Machine-learning estimates, not calculations

{"compound": "tetragonal SrGa4(112) on a cubic PbS(110) substrate", "method": "estimated r²SCAN+rVV10", "remark": "this method failed a lab check: work of separation", "work of separation [J/m²]": 0.94}
{"compound": "orthorhombic BaPd(111) on a hexagonal InGaO3(10-10) substrate", "method": "estimated r²SCAN+rVV10", "remark": "this method failed a lab check: work of separation", "work of separation [J/m²]": 1.63}